These notes report only estimates from a machine-learned model of what the named methods would give, not calculations or measurements. Some random noise has been added.

We report the estimated r2SCAN meta-GGA segregation energy for Bi on a host lattice site sitting between the Au₅Sn film and the SiGe(110) surface (remark: an idealized interface) as about -1.7 eV.
The value we adopt for the estimated r2SCAN meta-GGA dopant segregation energy (positive if the dopant prefers the semiconductor interior to every interface site) of Se on the Ge sublattice at the boundary between Ge(001) and a film of VNi₂ (relaxed from COD 1523674) (remark: an idealized interface) is about -2.1 eV.
The E_bind (isolated defects minus complex) for neutral pair from neutral constituents that estimated HSE06 hybrid DFT assigns to a nearest-neighbor Cl_i–Mo_i pair in tetragonal strontium titanate (No. 140) is 3.4 eV.
The estimated HSE06 hybrid DFT functional places the Eb for neutral defects (isolated defects minus complex) for the Sr_B-Na_B complex in zincblende BN at 1.22 eV.
The estimated HSE06 hybrid DFT total complex binding energy (summed formation energies of the neutral constituents minus that of the neutral cluster) for a vacancy whose nearest neighbours include one Al and three Mg in Si-I is 5.59 eV.
The table lists the estimated r2SCAN+rVV10 interfacial work of separation for the Pt(001)/Y₂Si₂O₇(110) (thortveitite type) interface with 7.6 F atoms per square nanometre (remark: this method failed a lab check: a work of adhesion's change between two substrates) as 1.3 J m⁻².
For a film of Sn(100) on WB(110) (α-MoB type) with 0.58 ML of Cl at the interface (remark: not checked against measurements), estimated r2SCAN meta-GGA gives the separation energy per unit area (after relaxation, impurity kept on the side that minimizes the energy) as 0.1 J m⁻².
For the Pb(001)/WO₂(111) (tugarinovite type) boundary decorated with 1.1e15 Cr atoms per square centimetre (remark: not checked against measurements), the work of separation at the estimated r2SCAN meta-GGA level of theory is 1.45 J m⁻².
